Machine-learning estimates, not calculations

{"compound": "ZrSiO4", "system": "interstitial Pd atoms in charge state +1, zircon-type", "method": "surrogate r2SCAN", "activation energy for migration [eV]": 0.31}
{"compound": "La2O3", "system": "vacancy-mediated As_O (V_O partner) in the +1 charge state, hexagonal", "method": "ML-HSE06", "kinetic barrier to long-range diffusion [eV]": 1.93}
{"compound": "Rh", "space_group": "Fm-3m", "system": "interstitially diffusing F, fcc", "method": "surrogate r2SCAN", "kinetic barrier to long-range diffusion [eV]": 0.85}
{"compound": "orthorhombic YF3", "system": "N in interstitial configuration, q = +3", "method": "ML-HSE06", "rate-limiting migration barrier [eV]": 1.04}
{"compound": "Al2O3", "system": "Ag in interstitial configuration with charge +2, θ-phase", "method": "ML-estimated HSE06", "long-range migration barrier [eV]": 0.48}
{"compound": "cuprite Cu2O", "system": "interstitially diffusing Pd [+2]", "method": "ML-r2SCAN", "migration barrier [eV]": 0.61}
{"compound": "diamond", "system": "Re substituting C and migrating via a C vacancy [-2]", "method": "ML-estimated r2SCAN", "hopping barrier for long-range diffusion [eV]": 6.83}
{"compound": "ZnS", "space_group": "F-43m", "system": "substitutional Si on the S sublattice diffusing with a S vacancy in charge state 0, zinc-blende", "method": "ML-estimated r2SCAN", "migration barrier [eV]": 2.17}
{"compound": "GaAs", "system": "interstitially diffusing Al with charge 0, zinc-blende", "method": "ML-HSE06", "activation energy for migration [eV]": 1.24}
{"compound": "ZrO2", "space_group": "P21/c", "system": "W migration by the interstitial mechanism, monoclinic, charge +3", "method": "ML-r2SCAN", "migration energy [eV]": 2.65}
{"compound": "monoclinic HfO2", "system": "interstitial Te atoms in the +2 charge state", "method": "surrogate r2SCAN", "kinetic barrier to long-range diffusion [eV]": 2.42}
{"compound": "LiTaO3", "space_group": "R3c", "system": "Al migration by the interstitial mechanism, rhombohedral, charge +1", "method": "surrogate r2SCAN", "energy barrier for diffusion (excluding formation) [eV]": 1.45}
{"compound": "fcc Al", "system": "Al-site Sr with an adjacent Al vacancy", "method": "surrogate r2SCAN", "activation energy for migration [eV]": 1.36}
{"compound": "GaN", "space_group": "P63mc", "system": "-4 state of Sr on the Ga site paired with a Ga vacancy, wurtzite", "method": "ML-estimated r2SCAN", "migration barrier [eV]": 2.57}
{"compound": "BeO", "space_group": "P63mc", "system": "interstitial Ru atoms with charge +3, wurtzite", "method": "ML-predicted r2SCAN", "migration enthalpy [eV]": 2.1}
{"compound": "GeO2", "system": "Nb on interstitial sites [+2], rutile", "method": "estimated r2SCAN", "migration enthalpy [eV]": 1.39}